Estimates, from a fitted model

For each compound: ML-estimated ion-clamped dielectric constant; ML-estimated thermal conductivity κ [W/(m K)]
K0.8Cs0.2Cl, 2.25, 2.39
Ca₂Y₂SnW₂N₈, 6.3, 3.91
Li₃CoO₃, 3.67, 3.73
Al₀.₅₆In₀.₀₃Ga₀.₄₀₅₉Rh₀.₀₀₄₁N, 4.56, 18.6
KVAgF₇, 2.56, 0.76
EuHfO3, 4.54, 4.44
Ti₀.₈₅Ir₀.₁₅O₂, 6.9, 3.93
NaBr₀.₉₄Cl₀.₀₆, 2.59, 2.04
Pa-3 SeI₄, 7.9, 0.64
Cd₂Si, 17.5, 7.4
Co₀.₄₇Mg₀.₅₃O, 3.80, 9.1
RbAl(WO₄)₂, 2.98, 2.53
Cd(AsSe2)2, 9.9, 0.95
Al₀.₂₃C₀.₀₂Ga₀.₅₂₅Rh₀.₂₂₅N, 6.5, 10.3
HgHo2Se4, 7.1, 1.23
Al₀.₉₄In₀.₀₆N, 4.28, 26.8